Machine-learning estimates, not calculations

Crystal	Method	Remark	Result
Fm-3m ZrB12(110) on Pnma ZrGe(010)	ML-r2SCAN+rVV10	-	work of interfacial separation 3.2 J m-2
Ba(110) on MoN(10−11) (δ-MoN structure)	ML-r2SCAN+rVV10	this method has passed no lab check, and failed one on pairs that react	work of separation (WoS) 2 J m-2